Surrogate-model predictions

formula  symmetry  system  theory  remark  result
rock-salt MgO  -  bromine-indium pair (Br$_{O}$–In$_{Mg}$)  ML-estimated DFT-HSE06  shallow levels aren't counted  (0/-1) defect level above the top of the valence band 6.2 eV
w-AlN  -  yttrium-potassium pair (Y$_{Al}$–K$_{i}$)  surrogate DFT-HSE06  shallow levels aren't counted  (+1/-1) defect level above the top of the valence band 5.31 eV
α-GaN  -  oxygen-gallium pair (O$_{N}$–Ga$_{i}$)  ML-predicted DFT-HSE06  -  pair binding energy for Fermi level in the middle of the gap (isolated defects minus complex) -1.09 eV
2H-MoS$_2$  P6$_3$/mmc  manganese-manganese pair (Mn$_{i}$–Mn$_{i}$)  ML-DFT-HSE06  -  pair binding energy for Mn$_{i}$ (q = 0) + Mn$_{i}$ (q = +1) ⇌ (Mn$_{i}$–Mn$_{i}$) (q = +1) (isolated defects minus complex) 0.77 eV
m-HfO$_2$  -  copper-fluorine pair (Cu$_{i}$–F$_{i}$)  ML-estimated DFT-HSE06  shallow levels aren't counted  (+1/0) defect level above the top of the valence band 2.62 eV
rutile TiO$_2$  P4$_2$/mnm  chlorine-rhenium pair (Cl$_{O}$–Re$_{Ti}$)  estimated DFT-HSE06  -  pair binding energy for Cl$_{O}$ (q = +1) + Re$_{Ti}$ (q = 0) ⇌ (Cl$_{O}$–Re$_{Ti}$) (q = +1) (isolated defects minus complex) 0.03 eV
4H-SiC  -  magnesium-silicon pair (Mg$_{Si}$–Si$_{C}$)  surrogate DFT-HSE06  -  pair binding energy for Mg$_{Si}$ (q = 0) + Si$_{C}$ (q = 0) ⇌ (Mg$_{Si}$–Si$_{C}$) (q = 0) (isolated defects minus complex) 1.42 eV
bulk 2H-WSe$_2$  -  hafnium interstitial migration, +2 charge state  estimated DFT-r2SCAN  -  migration barrier 1.74 eV
ceria (CeO$_2$)  -  vacancy-nitrogen pair (V$_{Ce}$–N$_{i}$)  ML-predicted DFT-HSE06  -  pair binding energy for V$_{Ce}$ (q = -3) + N$_{i}$ (q = +2) ⇌ (V$_{Ce}$–N$_{i}$) (q = -1) (isolated defects minus complex) 4.02 eV
zinc-blende ZnSe  -  tin interstitial migration, neutral  estimated DFT-r2SCAN  -  migration barrier 0.71 eV
rutile GeO$_2$  -  iron interstitial migration, +3 charge state  ML-DFT-HSE06  -  migration barrier 0.88 eV
La2O3  P-3m1  Te migration by the interstitial mechanism, hexagonal, charge +6  estimated DFT-r2SCAN  -  migration barrier 2.24 eV
orthorhombic Si$_2$N$_2$O  -  hafnium interstitial migration, +4 charge state  surrogate DFT-HSE06  -  migration barrier 1.55 eV
cubic CaF$_2$  Fm-3m  nitrogen-silicon pair (N$_{F}$–Si$_{Ca}$)  ML-predicted DFT-HSE06  shallow levels aren't counted  (+3/+2) defect level above the top of the valence band 2.19 eV
tetragonal SrTiO3  I4/mcm  Mn on Sr's site next to a vacancy of O  ML-estimated DFT-HSE06  shallow levels aren't counted  (+2/+1) defect level above the top of the valence band 2.78 eV
zinc-blende GaAs  -  lutetium-oxygen pair (Lu$_{Ga}$–O$_{As}$)  ML-DFT-HSE06  shallow levels aren't counted  (+1/-1) defect level below the bottom of the conduction band 0.47 eV
alpha-quartz SiO$_2$  -  carbon-scandium pair (C$_{O}$–Sc$_{Si}$)  ML-predicted DFT-HSE06  shallow levels aren't counted  (+3/+1) defect level above the top of the valence band 1.71 eV
α-Al$_2$O$_3$  R-3c  tin-tellurium pair (Sn$_{Al}$–Te$_{O}$)  estimated DFT-HSE06  -  pair binding energy for Sn$_{Al}$ (q = +1) + Te$_{O}$ (q = 0) ⇌ (Sn$_{Al}$–Te$_{O}$) (q = +1) (isolated defects minus complex) 0.5 eV
wurtzite ZnO  -  titanium interstitial migration, +4 charge state  ML-estimated DFT-r2SCAN  -  migration barrier 1.42 eV
cubic Y2O3  Ia-3  B on Y's site next to Sn on Y's site  surrogate DFT-HSE06  shallow levels aren't counted  (+2/+1) defect level above the top of the valence band 0.82 eV
cubic BN  F-43m  tungsten-vacancy pair (W$_{B}$–V$_{B}$)  surrogate DFT-HSE06  -  pair binding energy for W$_{B}$ (q = +1) + V$_{B}$ (q = -1) ⇌ (W$_{B}$–V$_{B}$) (q = 0) (isolated defects minus complex) 4.38 eV
diamond-cubic C  -  molybdenum interstitial migration, +1 charge state  ML-DFT-r2SCAN  -  migration barrier 2.74 eV
monoclinic ZrO$_2$  -  calcium-nitrogen pair (Ca$_{Zr}$–N$_{i}$)  surrogate DFT-HSE06  -  pair binding energy for neutral defects (isolated defects minus complex) 3.48 eV
β-Ga$_2$O$_3$  -  magnesium-silicon pair (Mg$_{Ga}$–Si$_{O}$)  estimated DFT-HSE06  -  pair binding energy for neutral defects (isolated defects minus complex) 1.95 eV
zinc-blende AlAs  -  vacancy-assisted diffusion of substitutional selenium on arsenic sites, -2 charge state  ML-predicted DFT-HSE06  -  migration barrier 2.92 eV
alpha-SnO  P4/nmm  beryllium-nitrogen pair (Be$_{Sn}$–N$_{i}$)  ML-estimated DFT-HSE06  shallow levels aren't counted  (0/-1) defect level below the bottom of the conduction band 0.2 eV
diamond cubic Si  -  boron substitutional adjacent to interstitial vanadium  ML-estimated DFT-HSE06  -  pair binding energy for B$_{Si}$ (q = -1) + vanadium$_{i}$ (q = +1) ⇌ (B$_{Si}$–vanadium$_{i}$) (q = 0) (isolated defects minus complex) 0.56 eV
zinc-blende Si$_{0.5}$Ge$_{0.5}$  F-43m  platinum-manganese pair (Pt$_{Ge}$–Mn$_{i}$), chemically ordered alloy  estimated DFT-HSE06  -  pair binding energy for Fermi level in the middle of the gap (isolated defects minus complex) 1.24 eV
zinc-blende InP  -  vacancy-assisted diffusion of substitutional rhenium on indium sites, -4 charge state  ML-predicted DFT-r2SCAN  -  migration barrier 2.02 eV
CuAu-I ordered In$_{0.5}$Ga$_{0.5}$As  -  titanium-vacancy pair (Ti$_{Ga}$–V$_{As}$), chemically ordered alloy  ML-DFT-HSE06  -  pair binding energy for Fermi level in the middle of the gap (isolated defects minus complex) -0.22 eV
monoclinic ordered Hf$_{0.5}$Zr$_{0.5}$O$_2$  Pc  germanium-titanium pair (Ge$_{Zr}$–Ti$_{Hf}$), chemically ordered alloy  ML-predicted DFT-HSE06  shallow levels aren't counted  (-1/-3) defect level above the top of the valence band 4.28 eV
tetragonal HfSiO$_4$  I4$_1$/amd  sodium-selenium pair (Na$_{Si}$–Se$_{O}$)  ML-predicted DFT-HSE06  shallow levels aren't counted  (+2/+1) defect level below the bottom of the conduction band 5.51 eV